Machine-learning estimates, not calculations

| compound | theory | remark | work of separation (WoS) [J/m2] |
|---|---|---|---|
| Cmcm VB(010) deposited on Fd-3m Ti2C(110) | surrogate r²SCAN+rVV10 | - | 4.99 |
| Cmcm HfSi2(001) deposited on R-3m GaGeTe(0001) | surrogate r²SCAN+rVV10 | this method failed a lab check: work of separation | 0.4 |